Surrogate-model predictions

crystal  symmetry  case  functional  remark  result
wurtzite BeO  -  B on Be's site next to Zr on Be's site  ML-HSE06  shallow levels aren't counted  +3/+2 ionization level above the VBM 5.12 eV
wurtzite AlN  -  manganese in place of one aluminum atom next to an extra, interstitial lithium atom  estimated HSE06  shallow levels aren't counted  +3/+2 level relative to the VBM 0 eV
ZrSiO4  I41/amd  S(O) diffusing via V(O), q = 0, zircon-type  ML-predicted r2SCAN  -  migration enthalpy 4.03 eV
GaN  P63mc  tungsten migration by the interstitial mechanism, wurtzite, charge +1  estimated HSE06  -  migration barrier 1.31 eV
BN  F-43m  first-neighbour pair formed by substitutional Ta on the B site and Cu on the B sublattice  estimated HSE06  -  binding energy for Cu_B(-2) + Ta_B(+1) → Cu_B–Ta_B(-1) 1.98 eV
monoclinic HfO2  -  interstitial Li beside an Y atom occupying a Hf site  ML-estimated HSE06  shallow levels aren't counted  transition level above valence band (0/-1) 5.58 eV
cuprite Cu2O  -  substitutional Re on the Cu site directly beside C on the Cu sublattice  estimated HSE06  -  fixed-charge binding energy for C_Cu(+1) + Re_Cu(+1) → C_Cu–Re_Cu(+2) 0.24 eV
β-Si3N4  -  1NN complex of one Sc atom in place of a host Si atom with a single Be atom replacing Si  ML-estimated HSE06  -  fixed-charge binding energy for Be_Si(0) + Sc_Si(+1) → Be_Si–Sc_Si(+1) 1.51 eV